Surrogate-model predictions

SiC (space group P63mc), Re migration by the interstitial mechanism, 4H, charge 0 | ML-estimated r2SCAN | migration barrier: 1.97 eV
monoclinic HfO2, missing O atom paired with a Hf atom at an interstitial site | surrogate HSE06 (remark: shallow levels aren't counted) | location of ε(-1/-2) above the valence band edge: 5.24 eV